Estimates from a network trained on simulations for known or invented materials:

* (010) GaO₆Ra₂V surface (space group C2/m, #12): ML-DFT-r2SCAN surface energy 0.59 J/m²
* (101̄0) As₂Sc₃Te surface (space group P3̄m1, #164): ML-DFT-r2SCAN surface energy 1.05 J/m²
* (001) C₃F₆Li₂O₆S surface (space group C2/m, #12): ML-r²SCAN+rVV10 surface energy 0.12 J/m²
* (010) Ga₂GeMgN₄ surface (space group Pc, #7): ML-DFT-r2SCAN surface energy 1.80 J/m²
* (101) BiCa₄In surface (space group P4/mmm, #123): ML-DFT-r2SCAN surface energy 0.59 J/m²
* (201) MnNiSe surface (space group P2₁3, #198): ML-DFT-r2SCAN surface energy 0.75 J/m²
* (101̄0) MoO₃ surface (space group P6, #168): ML-DFT-r2SCAN surface energy 0.45 J/m²
* (101) C₄Dy₃Re surface (space group Immm, #71): ML-DFT-r2SCAN surface energy 1.76 J/m²
* (0001) GeK₂Pd₂ surface (space group R3̄m, #166): ML-r²SCAN+rVV10 surface energy 0.17 J/m²
* (001) C₁₈Sc₅Sr₄ surface (space group P4/mmm, #123): ML-DFT-r2SCAN surface energy 0.58 J/m²
* FeRuIrSi (space group F-43m), (110) surface: ML-DFT-r2SCAN surface energy 1.99 J/m²
* (010) AgAsF₁₂Ga₂Mg₂O surface (space group Cm, #8): ML-DFT-r2SCAN surface energy 0.57 J/m²
* (110) BaIn₂MgSn surface (space group Imm2, #44): ML-DFT-r2SCAN surface energy 0.56 J/m²
* (304̄) As₃CuMgNSn₂ surface (space group P2₁, #4): ML-DFT-r2SCAN surface energy 0.65 J/m²
* (101) Ta₃W surface (space group Immm, #71): ML-DFT-r2SCAN surface energy 3.11 J/m²
* CsLaS2 (space group R-3m), (0001) surface: ML-r²SCAN+rVV10 surface energy 0.49 J/m²
* CsTaWN4 (space group P63), (10-10) surface: ML-r²SCAN+rVV10 surface energy 1.59 J/m²
* (105) Cu₈Si surface (space group I4/mmm, #139): ML-DFT-r2SCAN surface energy 1.55 J/m²
* (103) CrInTe₃ surface (space group Pnma, #62): ML-r²SCAN+rVV10 surface energy 0.44 J/m²
* CaSnSb2 (space group I4/mcm), (001) surface: ML-r²SCAN+rVV10 surface energy 0.57 J/m²
* (32̄1̄2) Al₃F₆Sc surface (space group R3̄, #148): ML-DFT-r2SCAN surface energy 0.27 J/m²
* (0001) As₃S₄Sc₈Se surface (space group R3̄m, #166): ML-DFT-r2SCAN surface energy 1.27 J/m²
* (001) Ge₂PdY surface (space group Immm, #71): ML-DFT-r2SCAN surface energy 1.17 J/m²
* Rh2Al9 (space group I4/m), (110) surface: ML-DFT-r2SCAN surface energy 1.21 J/m²